According to ML-DFT-r2SCAN, Ba4 In1 O12 Ta2 Tl1 (10-11) in R-3, No. 148 has a surface energy of 1.22 J/m².

At the ML-DFT-r2SCAN level, scandium silicon oxynitride glass (Sc0.56Si0.44O1.251N0.313) (remark: a learned potential made the glass) shows an estimated gap with tail states of 3.33 eV.

According to ML-DFT-r2SCAN, Na1 O4 Rb1 Y2 in P-6m2, No. 187 has a bulk modulus of 87 GPa.

According to ML-DFT-r2SCAN, Ni1 O1 Sc3 (001) in Cmcm, No. 63 has a work function of 2.93 eV.